Values estimated by a neural network for materials that may not exist (not simulated directly):

When TiCu on an InGaAs2(110) substrate is calculated with ML-r²SCAN with HSE06 band edges (remark: this method failed a lab check), the Schottky barrier Φ_n is -0.20 eV. We ran ML-r²SCAN+U on CaMo(PO4)2 [C2/m, monoclinic] and found that its K_0 is 76 GPa. When Y2ReFe3 [P6_3/mmc, hexagonal] is calculated with ML-r²SCAN, the estimated energy band gap is 0.00 eV. We ran ML-r²SCAN+rVV10 on amorphous Ga–Sn–O (31.7 at.% Ga, 6.9 at.% Sn and 61.4 at.% O) (remark: a learned potential made the glass) and found that its ΔE_f is -1.94 eV atom⁻¹. We ran ML-r²SCAN+rVV10 on amorphous As20B65S15 (remark: a learned potential made the glass) and found that its volumetric mass density is 4.04 g/cm³. When the junction between Ga0.8125In0.1875N and In0.125Al0.75Ga0.125N, pseudomorphic on GaN(0001) is calculated with ML-HSE06 with spin–orbit coupling (remark: this method failed a lab check), the valence band step from In0.125Al0.75Ga0.125N to In0.1875Ga0.8125N is 0.58 eV. When the monolayer InSe/Ir(100) interface is calculated with ML-r²SCAN+rVV10 with HSE06 band edges (remark: this method failed a lab check), the Schottky barrier Φ_n is 0.75 eV. We ran ML-r²SCAN+rVV10 on amorphous Si–Bi–O (29.6 at.% Si, 4.4 at.% Bi and 65.9 at.% O) (remark: a learned potential made the glass) and found that its elastic modulus (E) is 59 GPa. We ran ML-r²SCAN+U and HSE06 on Magnéli phase V6O11 and found that its low-frequency dielectric constant is 26.0. When amorphous W35B59Ti6 is calculated with ML-r²SCAN (remark: a learned potential made the glass), the volumetric mass density is 11.83 g/cm³. We ran an ML model of a dielectric-dependent hybrid with spin–orbit coupling on the junction between Bi0.5La0.5InO3 and Pb0.5Ba0.5HfO3, pseudomorphic on LaIn0.5Lu0.5O3(001) (remark: this method failed a lab check) and found that its conduction band step from La0.5Bi0.5InO3 to Ba0.5Pb0.5HfO3 is 0.26 eV. We ran ML-r²SCAN on Al4Zn6Hg2Te11S3 [Pnma, orthorhombic] and found that its electronic contribution to the dielectric constant from r2SCAN is 7.44. When Ni(111) on IrO2(100) (rutile structure) is calculated with ML-r²SCAN+rVV10 (remark: this method failed a lab check), the interfacial work of separation is 3.14 J/m2. We ran ML-optB86b-vdW on SbF3 (antimony trifluoride) [Ama2, orthorhombic] and found that its estimated energy band gap is 4.64 eV. We ran ML-r²SCAN+rVV10 with HSE06 band edges on the monolayer arsenene/ZrSiS interface (remark: this method failed a lab check) and found that its Schottky barrier Φ_n is 1.26 eV. We ran ML-r²SCAN on DyRhZn [Pnma, orthorhombic] and found that its elastic shear modulus is 32.3 GPa.